compound, symmetry, functional, result
monoclinic Ti2WO7, "P21, No. 4", ML-r2SCAN, r2SCAN electronic dielectric constant 5.9
Au7SiGa2Sb2, C2/m, ML-r2SCAN, E_f 0.0 eV atom⁻¹
monolayer h-BN on ZrSiTe, -, ML-r2SCAN+rVV10, unrelaxed work of adhesion 0.3 J/m²
trigonal Sr2ZnCu, "P-3m1, No. 164", ML-r2SCAN, E_f -0.1 eV atom⁻¹